Q: What does ML-r2SCAN meta-GGA give for Mn2SiO4 (manganese orthosilicate) in I-42d, tetragonal (temp. 300 K)?
A: The lattice thermal diffusivity is 2.12 mm²/s.

Q: What does ML-r2SCAN meta-GGA give for K5Li6ScAs2O11 in Cm, monoclinic (temp. 300 K)?
A: The lattice thermal diffusivity is 0.57 mm²/s.

Task: estimate the ML-r2SCAN meta-GGA result for La2Cu2O2TeS in P4mm (at 300 K).
Answer: lattice thermal diffusivity 0.92 mm²/s

Q: What does ML-r2SCAN+rVV10 give for ordered GeTe0.25Se1.75 in R-3, rhombohedral (temp. 300 K)?
A: The lattice thermal diffusivity is 0.61 mm²/s.

Task: estimate the ML-r2SCAN+rVV10 result for Ag2MgGeSe4 in I-42m, tetragonal (temp. 300 K).
Answer: lattice thermal diffusivity 0.41 mm²/s

Q: What does ML-r2SCAN meta-GGA give for ordered BeZn1.5Cd0.5Si3As6 in P-1, triclinic (temp. 300 K)?
A: The lattice thermal diffusivity is 8.1 mm²/s.

Q: What does ML-r2SCAN+U give for CrFe6Co2Te3O18 in R3, rhombohedral (temp. 300 K)?
A: The lattice thermal diffusivity is 2.19 mm²/s.

Q: What does ML-r2SCAN+U give for CaNiAs2O7 in P-1, triclinic (temp. 300 K)?
A: The lattice thermal diffusivity is 0.92 mm²/s.